Estimates for ideal, clean interfaces

Ru(0001) on YB6(111) (calcium hexaboride type); surrogate r2SCAN+rVV10 (remark: this method has passed no lab check, and failed one on pairs that react); work of interfacial separation per unit area: 3.47 J m-2
Pm-3m HfRu(100) on C2/m Ta2Te3(20-1); surrogate r2SCAN+rVV10; interface separation energy: 1.95 J m-2
rock-salt LiF(100)/cubic CaSe(100); surrogate r2SCAN+rVV10; interface separation energy: 0.39 J m-2
MoSi2-type TaNi2(001)/chalcopyrite MgGeAs2(110); surrogate r2SCAN+rVV10 (remark: this method failed a lab check: work of separation); interface separation energy: 2.82 J m-2
Cu(001) on SrF2(110) (fluorite type); surrogate r2SCAN+rVV10 (remark: this method failed a lab check: a work of adhesion's change between two substrates); work of interfacial separation per unit area: 0.44 J m-2
tetragonal MoO2(100)/rhombohedral Al2O3(0001); surrogate r2SCAN+rVV10 (remark: this method failed a lab check: work of separation); interface separation energy: 0.95 J m-2
cubic ScAl3(111)/ilmenite-type CaSnO3(0001); surrogate r2SCAN+rVV10 (remark: this method failed a lab check: work of separation); interface separation energy: 1.27 J m-2
Im-3m Fe(110) on Cmcm ScGe2(010); surrogate r2SCAN+rVV10; interface separation energy: 3.45 J m-2
β′-NbRu(110)/TiO2(110) (P4_2/mnm); surrogate r2SCAN+rVV10 (remark: this method failed a lab check: work of separation); interface separation energy: 2.67 J m-2
P63/mmc Hf(10-11) on Fd-3m LiZn(111); surrogate r2SCAN+rVV10; interface separation energy: 2.05 J m-2
β-W(111)/trigonal PtS2(0001); surrogate r2SCAN+rVV10 (remark: this method failed a lab check: work of separation); interface separation energy: 2.83 J m-2
cubic FeRh(110)/trigonal BaZnO2(01-12); surrogate r2SCAN+rVV10 (remark: this method failed a lab check: work of separation); interface separation energy: 1.68 J m-2
tetragonal Ba2SnO4(001)/spinel Co3O4(100); surrogate r2SCAN+rVV10; interface separation energy: 1.75 J m-2
cubic Co2MnSi(110)/orthorhombic RuSb2(110); surrogate r2SCAN+rVV10 (remark: this method failed a lab check: work of separation); interface separation energy: 2 J m-2
TiSi2(111) (Fddd)/cubic AuZn(110); surrogate r2SCAN+rVV10; interface separation energy: 1.91 J m-2
In(101) on CaTiO3(100) (orthorhombic perovskite type); surrogate r2SCAN+rVV10 (remark: this method failed a lab check: a work of adhesion's change between two substrates); work of interfacial separation per unit area: 0.61 J m-2
C40 TaGe2(0001)/tetragonal AuI(001); surrogate r2SCAN+rVV10 (remark: this method failed a lab check: work of separation); interface separation energy: 0.71 J m-2
hexagonal Ti(0001)/hexagonal WB2(0001); surrogate r2SCAN+rVV10; interface separation energy: 7.68 J m-2
P6422 TaSi2(0001) on Pm-3m TiRe(100); surrogate r2SCAN+rVV10; interface separation energy: 5.37 J m-2
L21 Co2MnGe(110)/α-W(100); surrogate r2SCAN+rVV10; interface separation energy: 5.09 J m-2
C2/m TaTe2(20-1) on P-3m1 La2O2Se(0001); surrogate r2SCAN+rVV10 (remark: this method failed a lab check: work of separation); interface separation energy: 0.46 J m-2
α-W(100)/orthorhombic CsCuO(010); surrogate r2SCAN+rVV10 (remark: this method failed a lab check: work of separation); interface separation energy: 0.56 J m-2
orthorhombic Ru4Si3(001)/cubic Cu3TaS4(100); surrogate r2SCAN+rVV10 (remark: this method failed a lab check: work of separation); interface separation energy: 1.27 J m-2
cubic Cu3Au(110)/hexagonal TaB2(10-11); surrogate r2SCAN+rVV10; interface separation energy: 2.75 J m-2